Estimated by a model fitted to DFT

{"compound": "monoclinic HfO2", "system": "C on Hf's site next to Si on Hf's site", "method": "ML-predicted HSE06", "remark": "shallow levels aren't counted", "transition level for -4/-5 relative to the VBM [eV]": 5.4}